Estimated by a model fitted to DFT

[ML-estimated r2SCAN+rVV10] ZnAl₂Se₄ (100) on a SrZnF₄ (001) substrate: work of separation = 0.32 J/m²
[ML-estimated r2SCAN+rVV10] Te₂O₅ (101̄) on a KTbS₂ (0001) substrate: work of separation = 0.47 J/m²
[ML-estimated r2SCAN+rVV10] C40-structured NbSi₂ (0001)–Ta (110) interface (remark: this method has passed no lab check, and failed one on pairs that react): work of separation = 4.97 J/m²
[ML-estimated r2SCAN+rVV10] fluorite-structured ThO₂ (110)–Ta (110) interface (remark: this method failed a lab check: a work of adhesion's change between two substrates): work of separation = 1.6 J/m²
[ML-estimated r2SCAN+rVV10] Ti₆Ge₅ (010) on a Cu₃VS₄ (110) substrate (remark: this method failed a lab check: work of separation): work of separation = 2.49 J/m²
[ML-estimated r2SCAN+rVV10] In (001) on a Xe (100) substrate (remark: this method failed a lab check: work of separation): work of separation = 0.16 J/m²
[ML-estimated r2SCAN+rVV10] Au (111) on a ZrTe₂ (0001) substrate: work of separation = 0.78 J/m²
[ML-estimated r2SCAN+rVV10] PrCd (111) on a SrSb₂O₆ (112̄0) substrate (remark: this method failed a lab check: work of separation): work of separation = 3.45 J/m²
[ML-estimated r2SCAN+rVV10] MnF₂ (100) on a BaSnF₆ (112̄0) substrate: work of separation = 0.55 J/m²
[ML-estimated r2SCAN+rVV10] CoPt (101) on a TaB₂ (101̄2) substrate: work of separation = 3.59 J/m²
[ML-estimated r2SCAN+rVV10] TaAs₂ (201̄) on a HfSiS (001) substrate: work of separation = 0.84 J/m²
[ML-estimated r2SCAN+rVV10] CoAl (100) on a CuAl (101̄) substrate: work of separation = 5.11 J/m²
[ML-estimated r2SCAN+rVV10] CrB-structured TaB (111)–Bi (0001) interface (remark: this method has passed no lab check, and failed one on pairs that react): work of separation = 1.19 J/m²
[ML-estimated r2SCAN+rVV10] WC (101̄0) on a PtSi (011) substrate: work of separation = 2.61 J/m²
[ML-estimated r2SCAN+rVV10] LaInO₃ (100) on an AgGaSe₂ (110) substrate: work of separation = 1.11 J/m²
[ML-estimated r2SCAN+rVV10] HgCdTe₂ (100) [zincblende (110)] on an Ag₂SiS₃ (001) substrate: work of separation = 0.33 J/m²
[ML-estimated r2SCAN+rVV10] P63/mcm Ti5Si3(10-10) on P4/mmm TiAlN2(001) [rock salt (100)]: work of separation = 3.4 J/m²
[ML-estimated r2SCAN+rVV10] ZnGeN₂ (100) on an AlN (101̄0) substrate: work of separation = 4.75 J/m²
[ML-estimated r2SCAN+rVV10] CaMg₂Sb₂ (0001) on a Ba₂NF (011̄2) substrate: work of separation = 0.71 J/m²
[ML-estimated r2SCAN+rVV10] Ta₂GaC (0001) on a HgI₂ (001) substrate (remark: this method failed a lab check: work of separation): work of separation = 1.88 J/m²
[ML-estimated r2SCAN+rVV10] Nb₄O₅ (100) on a Mo₃Si (100) substrate: work of separation = 4.39 J/m²
[ML-estimated r2SCAN+rVV10] P6/mmm VB2(10-12) on R-3m LiPb(01-12): work of separation = 2.34 J/m²
[ML-estimated r2SCAN+rVV10] YNiSb (100) on a BaAgP (101̄0) substrate: work of separation = 1.44 J/m²
[ML-estimated r2SCAN+rVV10] TiH₂ (101) on a BiOBr (001) substrate (remark: this method failed a lab check: work of separation): work of separation = 0.35 J/m²
[ML-estimated r2SCAN+rVV10] I4/mcm Fe2B(001) on I41/a ZrGeO4(001) (remark: this method failed a lab check: work of separation): work of separation = 2.01 J/m²
[ML-estimated r2SCAN+rVV10] TiC (100) on an Ag₂SiO₃ (001) substrate (remark: this method failed a lab check: work of separation): work of separation = 1.25 J/m²
[ML-estimated r2SCAN+rVV10] Zr-terminated orthorhombic perovskite-structured SrZrO₃ (010)–Na (110) interface (remark: this method failed a lab check: a work of adhesion's change between two substrates): work of separation = 0.73 J/m²
[ML-estimated r2SCAN+rVV10] Im-3m Ta(110) on Pm-3m Sr3BiN(110) (remark: this method failed a lab check: work of separation): work of separation = 0.95 J/m²
[ML-estimated r2SCAN+rVV10] BaAl₂O₄ (0001) on a BaI₂ (001) substrate: work of separation = 0.98 J/m²
[ML-estimated r2SCAN+rVV10] NdCd (100) on a CoGa₃ (001) substrate: work of separation = 3.03 J/m²
[ML-estimated r2SCAN+rVV10] Ag (100) on a Co₂MnGa (100) substrate: work of separation = 3.31 J/m²
[ML-estimated r2SCAN+rVV10] ZrC (100) on an YMg (100) substrate: work of separation = 2.17 J/m²